| formula | symmetry | functional | remark | result |
|---|---|---|---|---|
| VGe2 contact to Si(001), with interfacial Be | - | ML-r2SCAN with HSE06 band edges | this method failed a lab check | n-type SBH 0.5 eV |
| C20H20CuF6Cl4P | I-4 | ML-r2SCAN+rVV10 | - | estimated band gap E_g 2.9 eV |